Machine-learning estimates, not calculations

HfSi (111) (FeB type)/Cd (0001) interface by estimated r2SCAN+rVV10 (remark: this method has passed no lab check, and failed one on pairs that react) -> work of separation 1.62 J/m²
film of TaNi2 (001) on Hf (10-10) by estimated r2SCAN+rVV10 -> work of separation 4.59 J/m²
film of Pd4S (110) on RbLaS2 (0001) by estimated r2SCAN+rVV10 (remark: this method failed a lab check: work of separation) -> work of separation 0.47 J/m²
film of NdGa2 (10-12) on ZrTe (10-10) by estimated r2SCAN+rVV10 -> work of separation 1.2 J/m²
film of SrRuO3 (010) on NaMgF3 (010) by estimated r2SCAN+rVV10 (remark: this method failed a lab check: work of separation) -> work of separation 1.86 J/m²
film of InP (110) on Na2S5 (110) by estimated r2SCAN+rVV10 -> work of separation 0.39 J/m²
film of Y3Ge4 (001) on Pt (111) by estimated r2SCAN+rVV10 -> work of separation 3.92 J/m²
film of MoSi2 (001) on RbLuS2 (10-11) by estimated r2SCAN+rVV10 (remark: this method failed a lab check: work of separation) -> work of separation 0.33 J/m²
film of cubic C (110) on CuAlTe2 (110) by estimated r2SCAN+rVV10 -> work of separation 2.14 J/m²
Pnma YFeO3(110) on Pnnm RuAs2(010) by estimated r2SCAN+rVV10 -> work of separation 1.28 J/m²
film of WB2 (0001) on LiO (0001) by estimated r2SCAN+rVV10 (remark: this method failed a lab check: work of separation) -> work of separation 6.69 J/m²
film of ZrTe2 (0001) on Ni2In3 (0001) by estimated r2SCAN+rVV10 -> work of separation 0.7 J/m²